ML-r²SCAN gives Y6ZnGe2S14 [P3] a K/G of 2.25.
ML-r²SCAN predicts that orthorhombic Zr$_{42}$GaNi$_{7}$Ge$_{17}$Rh$_{4}$ [Cmmm, no. 65] has a K/G of 1.94.